Output of a DFT surrogate for materials that may not exist:

When Fe10BeIn in P4/mmm is calculated with ML-r2SCAN, the shear modulus of elasticity is 55 GPa. We ran ML-r2SCAN on VCr5Cu2Pd4Rh6 in Pmn21 and found that its shear modulus of elasticity is 83 GPa. We ran ML-r2SCAN on amorphous SiO2/HfO2 with a mixed-oxide dipole layer (75% Sr, 25% V) (remark: a learned potential made the glass; this method failed a lab check; the HfO2 is largely crystalline) and found that its threshold voltage shift ΔVth is -0.917 V. We ran an ML model of a dielectric-dependent hybrid with spin–orbit coupling on the KTa0.5Sb0.5O3/SrZrO3 heterojunction, coherently strained to (001)-oriented Sr0.5Pb0.5Hf0.5Sn0.5O3 (remark: this method failed a lab check) and found that its valence band step from the second layer to the first layer is 0.10 eV. When a Pd(110)/SnSb2Te4(0001) Schottky contact is calculated with ML-r2SCAN+rVV10 with HSE06 band edges (remark: this method failed a lab check), the n-type Schottky barrier height is 0.11 eV. We ran ML-r2SCAN on Cr at infinite dilution in Sc in P63/mmc and found that its solution energy relative to the elemental solute is 0.66 eV. When Zn2AgSn4TeO14(0001) in P3m1 is calculated with ML-r2SCAN, the valence band maximum below the vacuum level is 7.29 eV. When amorphous Ge16As7Te56Se21 is calculated with an ML model of a learned potential, the ρ is 5.03 g/cm^3. When a NbC(100)/PdTe2(0001) stack is calculated with ML-r2SCAN+rVV10 (remark: this method failed a lab check), the ideal work of separation (W_sep) is 0.99 J/m^2. We ran ML-PBEsol+U on ordered GaSe0.75S0.25 in P63mc and found that its high-frequency dielectric constant ε∞ is 6.90. We ran ML-r2SCAN+rVV10 with HSE06 band edges on MgF2(100) on CuAlS2(101) and found that its valence band step from the substrate to the film is -5.92 eV. When SrMoO4(101) on Ca2PI(0001) is calculated with ML-r2SCAN+rVV10 with HSE06 band edges, the valence band step from the substrate to the film is -1.68 eV.